## LaMnGa4 in Pmma
ML-r²SCAN results
least unscreened plasma energy over polarisations: 2.32 eV

## Al₄Zn₁₅Cr₁₆Au₅ in I4/m
ML-r²SCAN results
least unscreened plasma energy over polarisations: 1.72 eV

## ScWZn in Cmcm
ML-r²SCAN results
least unscreened plasma energy over polarisations: 2.54 eV

## LaAl₆ in P4/nbm
ML-r²SCAN results
least unscreened plasma energy over polarisations: 2.61 eV

## GaCuTePd₆Au₆ in P4/mmm
ML-r²SCAN results
least unscreened plasma energy over polarisations: 3.89 eV

## CaAu₄Pd in Cmcm
ML-r²SCAN results
least unscreened plasma energy over polarisations: 4.13 eV

## Y3Pt4Si4 in Immm
ML-r²SCAN results
least unscreened plasma energy over polarisations: 3.03 eV

## PdPt₃Ti in C2/m
ML-r²SCAN results
least unscreened plasma energy over polarisations: 3.18 eV

## CaZrSb₄Pt₉Au₉ in R3m
ML-r²SCAN results
least unscreened plasma energy over polarisations: 2.57 eV

## Sr₂FeMnO₆ in P4/mmm
ML-r²SCAN+U results
least unscreened plasma energy over polarisations: 2.33 eV

## FePd₃Pt₃Rh in Amm2
ML-r²SCAN results
least unscreened plasma energy over polarisations: 4.22 eV

## Sc5Rh4Pt in P4/mmm
ML-r²SCAN results
least unscreened plasma energy over polarisations: 4.23 eV

## Y₄Sc₉S₁₃ in P1
ML-r²SCAN results
least unscreened plasma energy over polarisations: 3.89 eV

## Sc₈SbTe₃ in Pm
ML-r²SCAN results
least unscreened plasma energy over polarisations: 1.11 eV

## MgSc₆Ga₅Cu₃Ru₃ in P-4m2
ML-r²SCAN results
least unscreened plasma energy over polarisations: 2.08 eV

## LaHfAg in Cmcm
ML-r²SCAN results
least unscreened plasma energy over polarisations: 2.31 eV